README: all listed values are machine-learned estimates of what the stated method would give and should not be cited as calculations or measurements. Some random noise has been added.

The solute segregation energy (energy with the dopant at its preferred interface site less that with it in the semiconductor) for the Zn_i defect at the buried interface of V3Pd-covered Si(110) (remark: an idealized interface), according to ML-r2SCAN, is -2.5 eV.
Method: ML-r2SCAN; property: interfacial segregation energy (energy at the preferred interface site, taking the semiconductor interior as zero); structure: an interface between TaPd3 and Ge(100) containing a single chlorine interstitial (remark: an idealized interface); value: -2.5 eV.
Note that the ML-r²SCAN+rVV10 relaxed interfacial work of separation for the Au(111)/Ni2Si(210) junction incorporating fluorine at an areal density of 3.2 nm^-2 (remark: this method has passed no lab check, and failed one on pairs that react) is 1.6 J/m2.
The entry for Ag on N's site next to As on O's site in Si2N2O (Cmc21) records the ML-HSE06 binding energy (neutral defects, energy released on pairing) as about 1.3 eV.
In ML-HSE06, the binding energy (positive if bound) for neutral defects associated with a B dopant on a Ga site complexed with a Cl dopant on a N site in gallium nitride (GaN) is about 2.0 eV.
The ML-HSE06 functional places the interstitial trapping energy (energy before capture minus energy after, neutral charge states throughout) for a vacancy decorated with one Al on adjacent substitutional sites in Si after capturing a single manganese interstitial at 2.76 eV.
Next is an interface between PtSn2 (relaxed from COD 1539835) and Si(100) containing the germanium-on-Si substitution (remark: an idealized interface), where ML-r2SCAN puts the segregation energy (minimum dopant energy over interface sites minus its energy within the semiconductor) at about 0.1 eV.
Question: For Fe on Si's site next to Ga on Si's site in zinc-blende SiGe (F-43m, an ordered alloy), what is the pair binding energy (neutral defects, isolated defects minus complex) in ML-HSE06? Answer: 0.4 eV.
[ML-r²SCAN+rVV10] The relaxed interfacial work of separation for Cu(111) in contact with SrF2(110) across an interface containing 3.2 atoms of chromium per square nanometre (remark: this method failed a lab check: a work of adhesion's change between two substrates) is 1.2 J/m2.
